Estimates from a network trained on simulations

When amorphous Si0.7Lu0.3O0.89N0.64 is calculated with ML-r2SCAN with HSE06's shift (remark: a learned potential made the glass; this method failed a lab check), the predicted Tauc gap is 4.79 eV.
We ran ML-r2SCAN+U on the (111) surface of cubic zinc difluoride (ZnF2) (Fm-3m) (from the bulk band edges) and found that its ionization potential (IP) is 9.11 eV.
When F in the Au matrix (T = 650 K) is calculated with ML-r²SCAN, the free energy change per solute atom on segregation from the bulk to grain boundaries is -0.45 eV.
We ran ML-r2SCAN+rVV10 on TlGaAl2Cl8 (P-3m1) and found that its electron band mass is 1.05 m_0.
When Ca3Sc2Ge4O14 (C2) is calculated with ML-HSE06, the optical permittivity ε_opt is 3.23.
We ran ML-HSE06 on amorphous S54Se27Sb8As8Si3 (remark: a learned potential made the glass) and found that its predicted E_g (without band tails) is 2.33 eV.
We ran ML-r2SCAN+rVV10 on a Rh(001)/Ti-terminated Ti2AlC(0001) stack (remark: this method failed a lab check) and found that its interfacial work of separation is 6.44 J/m2.
We ran ML-HSE06 with spin-orbit coupling on monoclinic TaLi2SbO4 (Pm) and found that its predicted band gap E_g is 0.05 eV.
When Ru in the Mo matrix (T = 400 K) is calculated with ML-r²SCAN, the free energy change per solute atom on segregation from the bulk to grain boundaries is -0.99 eV.
We ran ML-r²SCAN on amorphous Si61H22Co17 (mass density 2.222 g cm⁻³) (remark: a learned potential made the glass) and found that its low-frequency dielectric constant is 15.9.
We ran ML-HSE06 + spin-orbit coupling on the junction between Cd0.3125Mg0.6875S0.5625Te0.4375 and Mg0.9375Cd0.0625Se on InP(001) (remark: this method failed a lab check) and found that its E_v(Cd0.3125Mg0.6875S0.5625Te0.4375) - E_v(Cd0.0625Mg0.9375Se) is 1.03 eV.
When the (10-11) surface of TaN (R-3m) is calculated with ML-PBEsol, the surface energy per unit area is 2.43 J/m2.
We ran ML-r²SCAN on the (211) surface of GdOs2Al2B (Im-3m) and found that its workfunction is 4.01 eV.
When orthorhombic Zr2OSe3 (Pnma) is calculated with ML-r²SCAN, the hole effective mass is 0.65 m_0.
When a S self-interstitial in rhombohedral CaSnB2S6 (R-3) is calculated with ML-HSE06 (remark: further charges may be stable), the (0/−1) CTL above the VBM is 1.97 eV.
We ran ML-r²SCAN on triclinic HgGe2O5 (P-1) and found that its electron band mass is 0.29 m_0.
When the (111) surface of cubic Al6Cu2B (Fm-3m) is calculated with ML-r²SCAN, the surface energy per unit area is 1.08 J/m2.
We ran ML-r2SCAN with HSE06 band edges on Ta on Po's site in Mg4ZnPo5 (R3m) (in the growth that favours it most) (remark: further charges may be stable) and found that its formation energy with the Fermi level at midgap is 3.89 eV.
We ran ML-HSE06 on a learned potential's paths on vacancy-mediated Be self-diffusion in cubic beryllium sulphide (BeS) (F-43m) (ion charge: 2, path: the easiest) and found that its migration energy is 1.66 eV.
When amorphous S52Si20Se19Ge9 is calculated with an ML model of a learned potential, the mass density (ρ) is 2.21 g/cm^3.
When amorphous Si0.41Ti0.38Ta0.21O1.78N0.22 is calculated with ML-r²SCAN (remark: a learned potential made the glass), the energy of formation per atom is -2.71 eV atom⁻¹.
When MgSnWO6 (P321) is calculated with ML-r²SCAN, the E_f is -2.33 eV atom⁻¹.
When amorphous W39Ta30B25Si6 is calculated with ML-r²SCAN (remark: a learned potential made the glass), the ΔE_form is -0.04 eV atom⁻¹.
When amorphous GeO2-La2O3-TiO2 (molar ratio 67.1:15.6:17.3) is calculated with ML-r²SCAN (remark: a learned potential made the glass), the predicted gap with tail states is 3.57 eV.